At the ML-r²SCAN shifted to the HSE06 gap level, monoclinic AgLaO₁₂Ta₄ (P2₁/c) shows a predicted E_onset − Eg of 0.232 eV.
According to ML-r²SCAN+rVV10 shifted to the HSE06 gap, tetragonal ORaSb₂Sr₃ (I4mm) has a predicted E_onset − Eg of 0.033 eV.
According to ML-r²SCAN+U shifted to the HSE06 gap, orthorhombic FeO₆Sm₃ (Cmc2₁) (remark: 4f levels left out) has a predicted E_onset − Eg of 0.199 eV.
According to ML-r²SCAN shifted to the HSE06 gap, monoclinic O₈Pt₃Sr₂ (C2/m) has a predicted E_onset − Eg of 0.254 eV.
According to ML-r²SCAN+rVV10 shifted to the HSE06 gap, monoclinic H₉N₅OS₉ (Cc) has a predicted E_onset − Eg of 0.060 eV.
At the ML-r²SCAN shifted to the HSE06 gap level, Mg2CdUO6 (P21/c) shows a predicted E_onset − Eg of 0.216 eV.
At the ML-r²SCAN+rVV10 shifted to the HSE06 gap level, orthorhombic InSe₆Y₃ (Cmc2₁) shows a predicted E_onset − Eg of 0.259 eV.
At the ML-r²SCAN+rVV10 shifted to the HSE06 gap level, TlRaSBr (P-1) shows a predicted E_onset − Eg of 0.157 eV.
According to ML-r²SCAN+rVV10 shifted to the HSE06 gap, triclinic CeH₆NO₈STi₆ (P1̄) has a predicted E_onset − Eg of 0.049 eV.
According to ML-r²SCAN+rVV10 shifted to the HSE06 gap, monoclinic Br₄KRbTl₂ (P2/m) has a predicted E_onset − Eg of 0.214 eV.
According to ML-r²SCAN shifted to the HSE06 gap, monoclinic BLaO₂Te (Cc) has a predicted E_onset − Eg of 0.454 eV.
According to ML-r²SCAN+rVV10 shifted to the HSE06 gap, monoclinic F₂SSn (C2) has a predicted E_onset − Eg of 0.136 eV.
According to ML-r²SCAN shifted to the HSE06 gap + SOC, orthorhombic CsCuSe₄Y₂ (Cmcm) has a predicted E_onset − Eg of 0.572 eV.
According to ML-r²SCAN+rVV10 shifted to the HSE06 gap, orthorhombic BBe₂F₂O₃Rb (P2₁2₁2₁) has a predicted E_onset − Eg of 0.671 eV.
At the ML-r²SCAN+rVV10 shifted to the HSE06 gap level, C17H16O2 (P-1) shows a predicted E_onset − Eg of 0.053 eV.
At the ML-r²SCAN shifted to the HSE06 gap level, rhombohedral CGeO₁₂P₃Zn (R3c) shows a predicted E_onset − Eg of 0.327 eV.
According to ML-r²SCAN+rVV10 shifted to the HSE06 gap, monoclinic Cl₂F₄PbTl₂ (C2/m) has a predicted E_onset − Eg of 0.231 eV.
At the ML-r²SCAN shifted to the HSE06 gap level, monoclinic O₄Sr₄Te₃ (Pm) shows a predicted E_onset − Eg of 0.329 eV.
At the ML-r²SCAN shifted to the HSE06 gap + SOC level, monoclinic Bi₂Rb₃ScTe₆ (C2/m) shows a predicted E_onset − Eg of 0.144 eV.
According to ML-r²SCAN+rVV10 shifted to the HSE06 gap, monoclinic AsCa₂SbZn (P2₁/m) has a predicted E_onset − Eg of 0.821 eV.
According to ML-r²SCAN shifted to the HSE06 gap, tetragonal Cd₃Cu₄F₁₆Mg (I4₁/a) has a predicted E_onset − Eg of 0.047 eV.
According to ML-r²SCAN+rVV10 shifted to the HSE06 gap, rhombohedral Br₃Cl₄Cu₃K₁₀O₃ (R3̄m) has a predicted E_onset − Eg of 0.360 eV.
At the ML-r²SCAN shifted to the HSE06 gap level, AcDy2BO6 (R-3) (remark: 4f levels left out) shows a predicted E_onset − Eg of 0.567 eV.
At the ML-r²SCAN shifted to the HSE06 gap level, monoclinic CFO₂Rb (P2₁/m) shows a predicted E_onset − Eg of 1.018 eV.
At the ML-r²SCAN+rVV10 shifted to the HSE06 gap level, monoclinic BeBr₄InNa (P2₁/m) shows a predicted E_onset − Eg of 0.187 eV.
According to ML-r²SCAN+U shifted to the HSE06 gap, orthorhombic La₃NpO₇ (Cmcm) has a predicted E_onset − Eg of 0.354 eV.
According to ML-r²SCAN+U shifted to the HSE06 gap, monoclinic Gd₂MnO₆ (C2/c) has a predicted E_onset − Eg of 0.102 eV.
At the ML-r²SCAN shifted to the HSE06 gap level, triclinic Ga₂Ge₃Mo₂O₁₃Zn₃ (P1) shows a predicted E_onset − Eg of 0.390 eV.
At the ML-r²SCAN+rVV10 shifted to the HSE06 gap level, Ba4SnP4 (P-43n) shows a predicted E_onset − Eg of 0.087 eV.
At the ML-r²SCAN+rVV10 shifted to the HSE06 gap level, trigonal Cl₂La₂Pb (P3̄m1) shows a predicted E_onset − Eg of 0.368 eV.
According to ML-r²SCAN shifted to the HSE06 gap, orthorhombic Ba₃MoO₉Y₂ (Immm) has a predicted E_onset − Eg of 0.308 eV.
At the ML-r²SCAN shifted to the HSE06 gap level, CsV2O5 (P21/c) shows a predicted E_onset − Eg of 0.017 eV.